Machine-learning estimates, not calculations

Co (0001) in contact with Co2Si-type Ni2Si (100) by ML-r²SCAN+rVV10 (remark: this method has passed no lab check, and failed one on pairs that react) → work of separation 3.65 J/m²
I4/mcm Zr2Ni(211) on P63/mmc InSe(0001) by ML-r²SCAN+rVV10 (remark: this method failed a lab check: work of separation) → work of separation 2.44 J/m²
cubic Ca (100) on top of trigonal HfTe2 (0001) by ML-r²SCAN+rVV10 → work of separation 1.32 J/m²
P63/mmc NbSe2(0001) on Fd-3m Ge(111) by ML-r²SCAN+rVV10 (remark: this method failed a lab check: work of separation) → work of separation 0.98 J/m²
cubic ZrC (100) on top of CrSi2-type TaGe2 (10-10) by ML-r²SCAN+rVV10 → work of separation 2.55 J/m²
P63/mmc Tc(0001) on R-3 MgPSe3(0001) by ML-r²SCAN+rVV10 (remark: this method failed a lab check: work of separation) → work of separation 2.22 J/m²
K(110) on ZnTiO3(0001) (ilmenite structure) by ML-r²SCAN+rVV10 (remark: this method failed a lab check: a work of adhesion's change between two substrates) → work of separation 1.04 J/m²
tetragonal Ta2Si (211) on top of orthorhombic Ti3B4 (001) by ML-r²SCAN+rVV10 → work of separation 3.43 J/m²
P63/mmc Ti2InN(0001) on P-43m Cu3TaSe4(110) by ML-r²SCAN+rVV10 (remark: this method failed a lab check: work of separation) → work of separation 2.01 J/m²
orthorhombic SrSnO3 (010) on top of cubic CoAl2O4 (100) by ML-r²SCAN+rVV10 → work of separation 2.46 J/m²
P63/mmc Ti(10-11) on Fddd TiGe2(010) by ML-r²SCAN+rVV10 → work of separation 3.86 J/m²
tetragonal MnPd (110) on top of CsCl-type PrMg (110) by ML-r²SCAN+rVV10 → work of separation 2.59 J/m²